monoclinic Ca2 Mo3 O8 (space group C2/m, #12), (110)-oriented surface, from the bulk band edges by ML-HSE06 -> VBM depth below vacuum 4.9 eV
P6/mmm AlB$_{2}$(10-11) grown on P-62m TaN(10-11) by ML-r²SCAN+rVV10 (remark: this method failed a lab check) -> work of interfacial separation 2.8 J/m2
monoclinic Al1 As2 Fe3 Pd6 Ru1 (space group P2$_{1}$/m, #11), one palladium and one iron atom with their lattice sites swapped, charge: 0 by ML-r2SCAN -> close anti-site pair energy 0.2 eV
monoclinic La1 S6 Y3 (space group P2$_{1}$/m, #11), neutral Y monovacancy (V$_\text{Y}$), under yttrium-rich conditions by ML-r²SCAN+rVV10 -> formation energy E$_{f}$ 8.9 eV
PdMoO4 (space group Cmcm) by ML-r2SCAN -> conduction-band effective mass 3 m_0
P4/mmm FePt(101) grown on Fm-3m CdF$_{2}$(111) by ML-r²SCAN+rVV10 (remark: this method failed a lab check) -> work of interfacial separation 1.1 J/m2
orthorhombic Ga1 O8 Sc1 Ta2 (space group Imm2, #44), (010)-oriented surface by ML-r2SCAN -> VBM depth below vacuum 7.7 eV
triclinic C$_{15}$H$_{8}$Cl$_{5}$NO (space group P-1, #2) by ML-r2SCAN -> rigidity modulus 5 GPa
triclinic Ag5 Au1 Se3 (space group P-1, #2), Se vacancy diffusion, path: the easiest by ML-r²SCAN on a learned potential's paths -> activation energy for migration 0.8 eV
Ru(Ta) alloy at 600 K by ML-r2SCAN -> segregation free energy at grain boundaries (ΔF$_{seg}$) -0.3 eV
Ge2TeS4O (space group I212121) by ML-DD-r²SCANH with spin-orbit coupling -> estimated band gap 2.4 eV
cubic Ga12 Ho4 Pd1 (space group Im-3m, #229) by ML-r2SCAN -> plasma frequency ω$_{p}$ 3.4 eV